# Predictions of a model fitted to DFT for real and hypothetical materials (not calculations)

formula; space group; case; functional; result
tetragonal Au4Mo9Ga2Zr3; P4/mmm; -; ML-r2SCAN; plasma frequency 3.30 eV
monoclinic Cd2OS; Cm; -; ML-r2SCAN; static dielectric constant 11.2
(021) monoclinic MoBeTa4O14 surface; Cm; -; ML-r2SCAN; γ_surf 0.91 J m⁻²
Sn; I41/amd; dilute P solute; ML-r2SCAN; impurity solution energy relative to its pure element 0.60 eV